The numbers that follow are not calculations or measurements: all are machine-learned estimates of what the specified method would give. Some random noise has been added.

At the ML-predicted HSE06 level, the pair binding energy (neutral defects, energy released on pairing) for a Hf(Si)-In(Si) pair in Si is about 1.34 eV.
For Zn(0001) in contact with AlF3(11-20) across an interface containing an amount of carbon equivalent to 0.21 ML (remark: not checked against measurements), the interfacial work of separation (both surfaces relaxed, impurity retained by the one that binds it more strongly) expected from ML-predicted r2SCAN is about 0.50 J/m2.
ML-predicted r2SCAN best-site segregation energy (interface minus semiconductor interior) for carbon on the Si sublattice where HfN meets Si(110) (remark: an idealized interface): about -0.3 eV.
Estimated binding energy of the complex (> 0 is attractive) for neutral defects for a pair made of an aluminum-on-germanium substitution and a tin-on-silicon substitution in zinc-blende Si0.5Ge0.5 (ordered alloy structure) (ML-predicted HSE06): about 0.0 eV.
Property: bulk-to-interface transfer energy (dopant energy at the best interface site minus that in the semiconductor); system: one palladium atom in an interstitial position at the junction of V3Ge and Ge(110) (remark: an idealized interface); ML-predicted r2SCAN value: -2.15 eV.
Modelling the Li_i–S_i center in zincblende SiGe (F-43m, No. 216, ordered arrangement of the alloy atoms) with ML-predicted HSE06, one finds that the pairing energy (> 0 is attractive) for neutral pair from neutral constituents is 0.94 eV.
What does ML-predicted HSE06 give for the binding energy (energy released when two neutral defects form a neutral pair) of the nearest-neighbour configuration of one vanadium atom in place of a host Mo atom and arsenic at a site normally held by S in single-layer MoS2? about 0.8 eV.
Modelling Au(001) on baddeleyite-structured HfO2(111) with sulfur at 12.3 atoms per nm² where the two meet (remark: not checked against measurements) with ML-predicted r2SCAN, one finds that the impurity-modified work of separation is 0.3 J/m2.
What does ML-predicted r2SCAN+rVV10 give for the relaxed work of separation (impurity left on the energetically preferred surface) of the TiN(001)/Ta3N5(110) interface after the addition of an amount of sulfur equivalent to 0.38 ML (remark: this method failed its lab check)? 0.8 J/m2.
Within the ML-predicted HSE06 approximation, the E_bind for neutral defects (positive means attraction) for a substitutional Be impurity at the Ti site complexed with a substitutional Y impurity at the Ti site (Be_Ti–Y_Ti) in anatase (TiO2) takes the value 0.2 eV.
In the case of the Nb(110)/MgF2(101) boundary decorated with fluorine at 8.5 atoms per nm² (remark: this method failed a lab check: a work of adhesion's change between two substrates), the impurity-modified work of separation from ML-predicted r2SCAN+rVV10 is 0.7 J/m2.
[ML-predicted HSE06] The binding energy (positive if they attract) (between neutral defects) for the P_O-Cᵢ associate in ceria (CeO₂) (Fm3̄m, No. 225) is 1.4 eV.
The value we adopt for the ML-predicted r2SCAN interfacial segregation energy (energy at the preferred interface site, taking the semiconductor interior as zero) of the O_i defect at the boundary between Si(111) and a film of Mo (bcc) (remark: an idealized interface) is -0.61 eV.
Here the interfacial segregation energy (energy at the preferred interface site, taking the semiconductor interior as zero) for substitutional carbon on the Si site at the buried interface of Ta2B (relaxed from COD 1511330)-covered Si(001) (remark: an idealized interface) is given by ML-predicted r2SCAN as about 0.0 eV.
Estimated segregation energy per dopant atom for a single nickel interstitial at the plane of contact between HfAl3 (D023) and Ge(110) (remark: an idealized interface) (ML-predicted r2SCAN): -2.2 eV.
Modelling the Ru–Fe complex (Ru_i–Fe_Si) in zinc-blende Si0.5Ge0.5 (#216, ordered mixed crystal) with ML-predicted HSE06, one finds that the binding energy (positive if they attract) (between neutral defects) is 1.6 eV.
The ML-predicted HSE06 data give the pair binding energy (neutral pair from neutral constituents, > 0 is attractive) for an interstitial platinum atom complexed with an interstitial sulfur atom in wurtzite BeO as about 6.63 eV.
